Estimates for ideal, clean interfaces

Formula, Method, Work of separation per unit area [J m-2]
mullite-type Bi2Al4O9(010)/NaCl-type NaI(110) interface, ML-estimated r²SCAN+rVV10, 0.36